Estimated by a model fitted to DFT

When Ag2BaS2 (0001) with an Y3TaO7 (110) overlayer is calculated with ML-estimated r²SCAN+rVV10, the work of separation is 0.76 J m-2.